ML-r²SCAN predicts that aluminum platinum oxide (Al2PtO4) (space group P4_322) has a me* (∥ ab) of 1.98 mₑ.

ML-r²SCAN predicts that potassium tantalum niobium nitride (K3Ta2NbN6) (space group R3) has a me* (∥ ab) of 0.76 mₑ.

ML-r²SCAN predicts that actinium zinc niobium oxide (AcZnNbO6) (space group P312) has a me* (∥ ab) of 2.79 mₑ.

ML-r²SCAN predicts that CaPdF4 (space group I4/mcm) has a me* (∥ ab) of 3.1 mₑ.

ML-r²SCAN+rVV10 gives Rb2HfThAg2Cl12 (space group P-31c) a me* (∥ ab) of 14.1 mₑ.

ML-r²SCAN+rVV10 predicts that sodium neptunium hafnium telluride (Na3Np3HfTe8) (space group R-3m) has a me* (∥ ab) of 0.34 mₑ.

ML-r²SCAN predicts that Sr5PrTa2OsO15 (space group P-31c) has a me* (∥ ab) of 3.5 mₑ.

ML-r²SCAN+rVV10 predicts that In2SeTe2 (space group P-3m1) has a me* (∥ ab) of 0.233 mₑ.

ML-r²SCAN gives rubidium lithium lead fluoride (RbLiPbF6) (space group P4_2nm) a me* (∥ ab) of 1.19 mₑ.

ML-r²SCAN+rVV10 gives K2ReI5Cl (space group I4mm) a me* (∥ ab) of 1.38 mₑ.

ML-r²SCAN predicts that NaLaZrO4 (space group P4/nmm) has a me* (∥ ab) of 0.51 mₑ.

ML-r²SCAN predicts that Cs2TaO3F (space group I4mm) has a me* (∥ ab) of 0.42 mₑ.

ML-r²SCAN predicts that gold bismuth fluoride (AuBiF6) (space group R-3) has a me* (∥ ab) of 7.2 mₑ.

ML-r²SCAN gives strontium cadmium vanadium oxide (Sr2CdV2O8) (space group R-3m) a me* (∥ ab) of 3.3 mₑ.

ML-r²SCAN+rVV10 gives barium tin phosphide (BaSnP2) (space group I-42d) a me* (∥ ab) of 0.51 mₑ.

ML-r²SCAN predicts that sodium zinc hydride (Na3ZnH5) (space group I4/mcm) has a me* (∥ ab) of 0.81 mₑ.

ML-r²SCAN+rVV10 predicts that Ba2PAt (space group R-3m) has a me* (∥ ab) of 0.45 mₑ.

ML-r²SCAN+rVV10 predicts that Ag2SnClF5 (space group I4mm) has a me* (∥ ab) of 0.49 mₑ.

ML-r²SCAN+rVV10 gives K2Na2La3ScSe4S4 (space group R-3m) a me* (∥ ab) of 0.73 mₑ.

ML-r²SCAN gives SnCo(SeCN)4 (space group I-4) a me* (∥ ab) of 6.7 mₑ.

ML-r²SCAN+U gives calcium cobalt ruthenium oxide (CaCoRuO6) (space group P312) a me* (∥ ab) of 3.5 mₑ.

ML-r²SCAN predicts that KFrGeF6 (space group P312) has a me* (∥ ab) of 0.58 mₑ.

ML-r²SCAN gives Rb2Th(ScO3)2 (space group R-3m) a me* (∥ ab) of 0.88 mₑ.

ML-r²SCAN+U+rVV10 predicts that rubidium iridium chloride (Rb2IrCl5) (space group I4mm) has a me* (∥ ab) of 1.07 mₑ.

ML-r²SCAN predicts that calcium bismuth tantalum oxide (CaBiTaO6) (space group P-31c) has a me* (∥ ab) of 0.58 mₑ.

ML-r²SCAN gives Rb2TlRh3F12 (space group R-3m) a me* (∥ ab) of 3.9 mₑ.

ML-r²SCAN+rVV10 gives RbNa2SbS4 (space group P3_221) a me* (∥ ab) of 0.93 mₑ.

ML-r²SCAN gives Zn4TeSe2O (space group I-42m) a me* (∥ ab) of 0.132 mₑ.

ML-r²SCAN gives CsFr2AsF6 (space group R-3) a me* (∥ ab) of 1.66 mₑ.

ML-r²SCAN+rVV10 predicts that Rb3AuSe2 (space group R-3c) has a me* (∥ ab) of 0.53 mₑ.

ML-r²SCAN predicts that zinc fluoride (ZnF2) (space group P6_3/mmc) has a me* (∥ ab) of 0.47 mₑ.

ML-r²SCAN gives beryllium manganese chromium nitride (Be2MnCrN4) (space group I-42m) a me* (∥ ab) of 1.04 mₑ.